Surrogate-model predictions for real and hypothetical materials (not simulated directly):

When FeNa2F5 (C2/c, #15) (for T = 300 K) is calculated with ML-r²SCAN+U, the isotopically pure lattice thermal conductivity is 1.4 W/(m K). We ran ML-r²SCAN+U on calcium niobium oxynitride (Pmc21, #26) (for T = 300 K) and found that its isotopically pure lattice thermal conductivity is 4 W/(m K). We ran ML-r²SCAN on CaB2TeO6 (R-3, #148) (for T = 300 K) and found that its isotopically pure lattice thermal conductivity is 4 W/(m K). When RhSe3O9 (Pmn21, #31) (temperature: 300) is calculated with ML-r²SCAN, the mean lattice thermal conductivity with one isotope of each element at 300 K by the Boltzmann equation in r2SCAN is 2.6 W/(m K). We ran ML-r²SCAN on InFeSe3 (P61) and found that its mean lattice thermal conductivity with one isotope of each element at 300 K by the Boltzmann equation in r2SCAN is 1.6 W/(m K). When Sn2ZnBe8C2N6 (P-3m1, #164) (for T = 300 K) is calculated with ML-r²SCAN, the isotopically pure lattice thermal conductivity is 12 W/(m K). We ran ML-r²SCAN on HgCs2O2 (Ibam, #72) (for T = 300 K) and found that its isotopically pure lattice thermal conductivity is 0.9 W/(m K). When HfSr6O8 (Fm-3m, #225) (for T = 300 K) is calculated with ML-r²SCAN, the isotopically pure lattice thermal conductivity is 5 W/(m K). When Ca3In2P4 (C2/c) is calculated with ML-r²SCAN+rVV10, the mean lattice thermal conductivity with one isotope of each element at 300 K by the Boltzmann equation in r2SCAN is 1.6 W/(m K). We ran ML-r²SCAN on Cd2SiS4 (I-42m, #121) and found that its mean lattice thermal conductivity with one isotope of each element at 300 K by the Boltzmann equation in r2SCAN is 4 W/(m K). When zinc indium selenide (P1, #1) (for T = 300 K) is calculated with ML-r²SCAN+rVV10, the isotopically pure lattice thermal conductivity is 4 W/(m K). We ran ML-r²SCAN on CrPdBa2O6 (P-3m1, #164) (for T = 300 K) and found that its isotopically pure lattice thermal conductivity is 5 W/(m K). We ran ML-r²SCAN on TiLi2N2 (P-3m1, #164) (for T = 300 K) and found that its isotopically pure lattice thermal conductivity is 8 W/(m K). When USiTa2O10 (Fddd, #70) is calculated with ML-r²SCAN, the mean lattice thermal conductivity with one isotope of each element at 300 K by the Boltzmann equation in r2SCAN is 4 W/(m K). When mullite-type Fe4Bi2O9 (for T = 300 K) is calculated with ML-r²SCAN+U, the isotopically pure lattice thermal conductivity is 4 W/(m K). When MgBeSe2 (Pna21, #33) is calculated with ML-r²SCAN+rVV10, the mean lattice thermal conductivity with one isotope of each element at 300 K by the Boltzmann equation in r2SCAN is 17 W/(m K). When ZnCaBaTe3 (P-1, #2) (for T = 300 K) is calculated with ML-r²SCAN+rVV10, the isotopically pure lattice thermal conductivity is 1.1 W/(m K). When MgSbAs (P21/c, #14) (temperature: 300) is calculated with ML-r²SCAN+rVV10, the mean lattice thermal conductivity with one isotope of each element at 300 K by the Boltzmann equation in r2SCAN is 3 W/(m K). We ran ML-r²SCAN+U on Ba2CrTaO6 (P63/mmc) (at 300 K) and found that its isotopically pure lattice thermal conductivity is 6 W/(m K). When BaCaRu2Br12 (I-42d) (at 300 K) is calculated with ML-r²SCAN+rVV10, the isotopically pure lattice thermal conductivity is 0.4 W/(m K). We ran ML-r²SCAN on ordered Sn0.125Si0.875O2 (Immm, #71) and found that its mean lattice thermal conductivity with one isotope of each element at 300 K by the Boltzmann equation in r2SCAN is 35 W/(m K). When Ta6Sr5O20 (P-1, #2) (for T = 300 K) is calculated with ML-r²SCAN, the isotopically pure lattice thermal conductivity is 3 W/(m K). When WCu2Be4Sr2O11 (C2/c, #15) (for T = 300 K) is calculated with ML-r²SCAN, the isotopically pure lattice thermal conductivity is 4 W/(m K). We ran ML-r²SCAN+U on HfGdO2N (Pnma, #62) (for T = 300 K) and found that its isotopically pure lattice thermal conductivity is 5 W/(m K). When Be3Ca6NaP3N6 (P212121, #19) (for T = 300 K) is calculated with ML-r²SCAN, the isotopically pure lattice thermal conductivity is 4 W/(m K). When CaAl2O4 (P21) (at 300 K) is calculated with ML-r²SCAN, the isotopically pure lattice thermal conductivity is 2.9 W/(m K). We ran ML-r²SCAN on Ac2K8Te2AsP3 (P1, #1) (for T = 300 K) and found that its isotopically pure lattice thermal conductivity is 0.6 W/(m K). We ran ML-r²SCAN+rVV10 on Be4BaSe5 (C2/m, #12) (for T = 300 K) and found that its isotopically pure lattice thermal conductivity is 3.2 W/(m K). We ran ML-r²SCAN on EuHBr (P4/nmm) (at 300 K) and found that its isotopically pure lattice thermal conductivity is 2.9 W/(m K). We ran ML-r²SCAN on lanthanum heptatantalate (Pbam, #55) (for T = 300 K) and found that its isotopically pure lattice thermal conductivity is 4 W/(m K). We ran ML-r²SCAN+U on Mg6BiYO9 (P21/m, #11) (for T = 300 K) and found that its isotopically pure lattice thermal conductivity is 5 W/(m K). When Sr3Se2S (C2/c, #15) (for T = 300 K) is calculated with ML-r²SCAN+rVV10, the isotopically pure lattice thermal conductivity is 7 W/(m K).